| Formula | Space group | System | Functional | Remark | Result |
|---|---|---|---|---|---|
| Li4Ta2Zn3Te8 | Pnma | F on Te's site | an ML model of the study of a defect (r2SCAN, against HSE06's band edges) | further charges may be stable | defect formation energy E_f (EF at midgap, most favorable chemical potentials) 2.02 eV |
| tetragonal ordered Mg0.4Cd0.2Zn0.4Te | I-4m2, tetragonal | substitutional N on the Te site, in the growth regime where the defect forms most readily | ML-r2SCAN+rVV10 with HSE06 band edges | further charges may be stable | defect formation energy at mid-gap 1.57 eV |
| Ga3AlN4 | Cm | Si on Ga's site | an ML model of the study of a defect (r2SCAN, against HSE06's band edges, with one trapped carrier's self-interaction removed) | further charges may be stable | defect formation energy E_f (EF at midgap, most favorable chemical potentials) -0.55 eV |
| hexagonal LiV2WS6 (lithium vanadium tungsten sulfide) | P6_322, hexagonal | Li antisite on the vanadium site, in the growth regime where the defect forms most readily | ML-r2SCAN+rVV10 with HSE06 band edges | further charges may be stable | defect formation energy at mid-gap 1.89 eV |
| orthorhombic CaTm2S4 (calcium thulium sulfide) | Pnma, orthorhombic | interstitial C atom | an ML model of the study of a defect (r2SCAN, against HSE06's band edges) | further charges may be stable | defect formation energy E_f (EF at midgap, most favorable chemical potentials) 4.01 eV |
| orthorhombic ordered BaSe0.8S0.2 | Immm, orthorhombic | substitutional Cl on the Se site, in the growth regime where the defect forms most readily | ML-r2SCAN+rVV10 with HSE06 band edges | further charges may be stable | defect formation energy at mid-gap -1.24 eV |
| tetragonal CdZn2As2 (cadmium zinc arsenide) | P4_2/nmc, tetragonal | substitutional C on the As site, in the growth regime where the defect forms most readily | ML-r2SCAN+rVV10 with HSE06 band edges | further charges may be stable | defect formation energy at mid-gap 2.54 eV |
| monoclinic AgMgScTe3 (silver magnesium scandium telluride) | Cm, monoclinic | Te vacancy, in the growth regime where the defect forms most readily | ML-r2SCAN+rVV10 with HSE06 band edges | further charges may be stable | defect formation energy at mid-gap 2.43 eV |
| monoclinic Sr3AlIn3BiAs7 | P2_1/c, monoclinic | Bi vacancy, in the growth regime where the defect forms most readily | ML-r2SCAN+rVV10 with HSE06 band edges | further charges may be stable | defect formation energy at mid-gap 1.23 eV |
| triclinic Nb2S9 (niobium sulfide) | P-1, triclinic | substitutional F on the S site, in the growth regime where the defect forms most readily | ML-r2SCAN+rVV10 with HSE06 band edges | further charges may be stable | defect formation energy at mid-gap 0.33 eV |
| orthorhombic ordered Al0.5InGa0.5ZnO4 | Imma, orthorhombic | interstitial Cu atom, in the growth regime where the defect forms most readily | ML-r2SCAN with HSE06 band edges | further charges may be stable | defect formation energy at mid-gap 1.66 eV |
| monoclinic ordered MgSiAs1.5P0.5 | C2, monoclinic | substitutional Fe on the Si site | an ML model of the study of a defect (r2SCAN, against HSE06's band edges) | further charges may be stable | defect formation energy E_f (EF at midgap, most favorable chemical potentials) 1.95 eV |
| Sr2InNbO6 | P21/c | Mg on In's site, in the growth that favours it most | ML-r2SCAN with HSE06 band edges | further charges may be stable | defect formation energy at mid-gap -0.52 eV |
| PbBr2 | P-3m1 | interstitial H | an ML model of the study of a defect (r2SCAN+rVV10, against HSE06's band edges) | further charges may be stable | defect formation energy E_f (EF at midgap, most favorable chemical potentials) 1.77 eV |
| trigonal MnThGeO6 | P312, trigonal | Ge antisite on the Mn site, in the growth regime where the defect forms most readily | ML-r2SCAN with HSE06 band edges | further charges may be stable | defect formation energy at mid-gap 0.28 eV |
| Ba2Sn | Pnma | K on Ba's site, in the growth that favours it most | ML-r2SCAN with HSE06 band edges | further charges may be stable | defect formation energy at mid-gap 0.24 eV |